ML estimates (not first-principles results):

Formula; Symmetry; Case; Method; Remark; Result
Sr6ScAl(CoO3)6; R-3; -; ML-r2SCANh; -; εs 15.4
HfSiS/monolayer SnS₂; -; -; ML-r2SCAN+rVV10 with HSE06 band edges; this method failed a lab check; n-type barrier height 0.25 eV
SrFe₂O₄; Fd-3m; vacancy on the O sublattice; ML-HSE06 hybrid DFT; further charges may be stable; (+/0) defect level above the top of the valence band 2.43 eV
amorphous Ge51Sb9S24Te16; -; -; ML-r2SCAN+rVV10; a learned potential made the glass; modulus of elasticity 38.4 GPa
Al₂Hg₃N₄; C2/c; (111) face; ML-r2SCAN+rVV10; -; surface energy per unit area 1.03 J/m^2
HfTiO₂; Pca2₁; -; ML-r2SCAN+U+rVV10; -; ΔEf -2.88 eV per atom
Na₂PuI₄Cl₂; P4₂/mnm; -; ML-HSE06 hybrid DFT; -; estimated bandgap 1.38 eV
NiZn₄; P2₁3; -; ML-r2SCAN meta-GGA; -; estimated bandgap 0.00 eV
Ge₃₃Si₉Se₅₈ glass; -; -; ML-r2SCAN+D3; a learned potential made the glass; estimated E_gap (excl. tail states) 1.75 eV
CuZn(SeO₄)₂; P2₁/c; -; ML-r2SCAN meta-GGA; -; conduction-band effective mass 12.9 m0
antifluorite Na₂Te (111)/cubic SrMnO₃ (100) interface; -; -; ML-r2SCAN+rVV10 with HSE06 band edges; -; valence band offset Ev(Na₂Te) − Ev(SrMnO₃) 1.24 eV
NaCl-type ThGe (100)/orthorhombic Ni₂Ge (001); -; -; ML-r2SCAN+rVV10; this method failed a lab check; ideal work of separation 2.96 J/m^2
BaIn₂Te₄; P2₁/c; -; ML-r2SCAN+rVV10; -; conduction-band effective mass 0.50 m0
interface between Bi and ZnTe (110); -; -; ML-r2SCAN meta-GGA; -; interface energy 0.52 J/m^2
amorphous Si51Al36Mg13 oxide; -; -; an ML model of a learned potential; -; volumetric mass density 2.48 g/cc
LaSnSbO₆; P312; (0001) face; an ML model of the study of adsorption in HSE06 (starting from r2SCAN's structures); -; ΔE_ads(OH) at the HSE06 level 1.94 eV